Rough figures, taken from calculations and perturbed at random.

Density functional theory with approximate r2SCAN meta-GGA puts the migration barrier in the (0 0 1) plane for interstitial argon (Ar_i) diffusion in hexagonal boron nitride (neutral) at 0.41 eV.
Approximate r2SCAN meta-GGA puts the migration barrier for 3D percolation for V_Zn-mediated Ca_Zn diffusion in zinc blende ZnSe (-2 charge state) (remark: The r2SCAN search in 128 sites also met a path whose top is at only about 1.3 eV) at 1.33 eV.
[approximate r2SCAN meta-GGA] The migration barrier along [0 0 1] for Mo migration by the interstitial mechanism in GeO2 (P3121, α-quartz, charge +2, unpaired electrons: 2) is about 1.40 eV.
In this work, the migration barrier for 3D percolation for interstitial iron (Fe_i) diffusion in zinc blende gallium arsenide (+1 charge state, unpaired electrons: 3) (remark: The search reached its limit of time before it had tried every likely hop, so a lower path is likelier than usual) at the approximate r2SCAN meta-GGA level is 0.95 eV.
For Ru migration by the interstitial mechanism in In2O3 (Ia-3, bixbyite, charge +2) (remark: At the highest saddle the closed shell isn't the lowest electronic state; If the spin changes on the way, to 2 unpaired electrons, the barrier in r2SCAN could be as low as 2.16 eV), approximate HSE06 hybrid DFT gives the migration barrier for 3D percolation as about 2.54 eV.
Checked the approximate HSE06 hybrid DFT migration barrier in the (0 0 1) plane for interstitial magnesium (Mg_i) diffusion in bulk 2H-molybdenum disulfide (+2 charge state) and got about 1.13 eV.
Based on approximate HSE06 hybrid DFT, the migration barrier in the (0 0 1) plane for interstitial iron (Fe_i) diffusion in wurtzite aluminum nitride (+2 charge state) (remark: At the highest saddle the closed shell isn't the lowest electronic state; If the spin changes on the way, to 4 unpaired electrons, the barrier in r2SCAN could be as low as 1.30 eV; In HSE06 the form with 4 unpaired electrons is 0.10 eV lower, and its own barrier is 1.11 eV; If the spin changes on the way, to 2 unpaired electrons, the barrier in r2SCAN in the smaller cell could be as low as 1.97 eV) is estimated at about 3.30 eV.
Within approximate r2SCAN meta-GGA, the migration barrier for 3D percolation for interstitial sodium (Na_i) diffusion in zinc blende ZnS (+1 charge state) comes to 0.5 eV.
Based on approximate HSE06 hybrid DFT, the migration barrier for 3D percolation for Cl migration by the interstitial mechanism in C (Fd-3m, diamond-cubic, charge -1) (remark: The program warned of excitonic_instability at the lowest form or on the highest hop, so an electronic state may not be the lowest; At the highest saddle the closed shell isn't the lowest electronic state; If the spin changes on the way, to 2 unpaired electrons, the barrier in r2SCAN could be as low as 2.56 eV; If the spin changes on the way, to 2 unpaired electrons, the barrier in HSE06 could be as low as 2.89 eV) is estimated at 3.20 eV.
